According to ML-r2SCAN shifted to the HSE06 gap, trigonal CaTiWSe6 in P-31c has a ν_d of 6.06. At the ML-r2SCAN+rVV10 shifted to the HSE06 gap level, rhombohedral SrMg3F8 in R-3m shows a ν_d of 116. At the ML-r2SCAN+rVV10 shifted to the HSE06 gap level, rhombohedral Fr6OF4 in R-3c shows a ν_d of 25.7. At the ML-r2SCAN shifted to the HSE06 gap level, Cs2Al2O(TaO4)2 in P-1 shows a ν_d of 45.8. According to ML-r2SCAN shifted to the HSE06 gap, rhombohedral TlNdO3 in R32 has a ν_d of 13.6. According to ML-r2SCAN shifted to the HSE06 gap, CaZn2TeO6 in R3 has a ν_d of 38.6. According to ML-r2SCAN+rVV10 shifted to the HSE06 gap, tetragonal PdMo(NH3)4O4 in I4_1/amd has a ν_d of 32.9. According to ML-r2SCAN+rVV10 shifted to the HSE06 gap, monoclinic Rb2Ca2PtBr8 in C2/m has a ν_d of 24.7. According to ML-r2SCAN shifted to the HSE06 gap, monoclinic Na3LuF6 in C2/m has a ν_d of 108. According to ML-r2SCAN+rVV10 shifted to the HSE06 gap, monoclinic TeCl4 in P2_1/c has a ν_d of 14.2. According to ML-r2SCAN+rVV10 shifted to the HSE06 gap, C3H6S4 in P21/c has a ν_d of 18.0. At the ML-r2SCAN shifted to the HSE06 gap level, orthorhombic Ba6Ca7F26 in Immm shows a ν_d of 98. According to ML-r2SCAN shifted to the HSE06 gap, monoclinic PbSnGeSe4 in P2_1/m has a ν_d of 6.9. At the ML-r2SCAN+U shifted to the HSE06 gap level, monoclinic Ba2CuNiZr2F14 in C2/c shows a ν_d of 22.3. At the ML-r2SCAN shifted to the HSE06 gap level, tetragonal Pr4O4(VO4)Br in P4_2/m shows a ν_d of 31.7. At the ML-r2SCAN+U+rVV10 shifted to the HSE06 gap level, tetragonal Sr3VO5 in P4/nbm shows a ν_d of 31.9. At the ML-r2SCAN+rVV10 shifted to the HSE06 gap level, Se12H9BrClN3S3 in Cc shows a ν_d of 7.1. At the ML-r2SCAN shifted to the HSE06 gap level, tetragonal Sr4ZrCu3O12 in I4mm shows a ν_d of 6.9. According to ML-r2SCAN+rVV10 shifted to the HSE06 gap, tetragonal KP4O6I in I4_1/acd has a ν_d of 26.0. At the ML-r2SCAN+U shifted to the HSE06 gap level, Pb(SO3)2 in R3m shows a ν_d of 38.1. At the ML-r2SCAN shifted to the HSE06 gap + SOC level, cubic Fr2TlScF6 in Fm-3m shows a ν_d of 44.8. At the ML-r2SCAN+U shifted to the HSE06 gap level, rhombohedral Na2MnU3O11 in R-3c shows a ν_d of 14.0. At the ML-r2SCAN+rVV10 shifted to the HSE06 gap level, monoclinic Cu3(TeO3)2Cl2 in C2/m shows a ν_d of 13.5. According to ML-r2SCAN shifted to the HSE06 gap, monoclinic LiSr3TaO6 in Cm has a ν_d of 40.4. At the ML-r2SCAN shifted to the HSE06 gap level, monoclinic Al3CuSi2TcNiO12 in P2_1 shows a ν_d of 17.7. According to ML-r2SCAN+U shifted to the HSE06 gap, monoclinic SrCrP2O7 in P2_1/c has a ν_d of 74. According to ML-r2SCAN shifted to the HSE06 gap, tetragonal BaMnBr2F2 in P4mm has a ν_d of 40.3. At the ML-r2SCAN shifted to the HSE06 gap level, triclinic Bi4BrO4F3 in P-1 shows a ν_d of 22.2. At the ML-r2SCAN+rVV10 shifted to the HSE06 gap level, La6OsI10 in P-1 shows a ν_d of 8.4. At the ML-r2SCAN+rVV10 shifted to the HSE06 gap level, triclinic C6H13N3O11P2Zn2 in P-1 shows a ν_d of 53.9. According to ML-r2SCAN shifted to the HSE06 gap + SOC, trigonal YMg7Ag7Ir7F45 in P-31c has a ν_d of 29.6. According to ML-r2SCAN+rVV10 shifted to the HSE06 gap, CsRbRe2Cl8O4 in P-1 has a ν_d of 8.9.